Estimated by a model fitted to DFT

Formula	System	Theory	Result
ZnSe	Ge atom at an interstitial site carrying total charge +2, zinc-blende	estimated r2SCAN	migration enthalpy 0.83 eV
rutile GeO2	mobile interstitial As carrying total charge +1	ML-r2SCAN	migration barrier 0.61 eV
zinc-blende GaSb	interstitially diffusing Ge in the 0 charge state	ML-estimated HSE06	rate-limiting migration barrier 0.56 eV
HfO2	interstitial Lu atom [+1], monoclinic	ML-estimated r2SCAN	migration barrier 2.34 eV